Formula, Symmetry, Theory, Largest longitudinal g [mV m/N]
strontium magnesium tungsten oxide (Sr3MgWO7), "I4mm, No. 107", ML-r2SCAN+U and PBEsol+U, 40
La3AgGeSe7, "P63, No. 173", ML-r2SCAN, 62
HgGeS, "P3m1, No. 156", ML-r2SCAN+rVV10 and r2SCAN, 294
RaLaAl3OS6, P21, ML-r2SCAN, 61
cadmium zinc sulfide (CdZnS2), "Cm, No. 8", ML-r2SCAN, 54
AuInGeSe3, "C222, No. 21", ML-r2SCAN, 37
PtCrSbO6, P42nm, ML-PBEsol+U, 1
SnPt2Se3S3, "R3, No. 146", ML-r2SCAN+rVV10 and r2SCAN, 15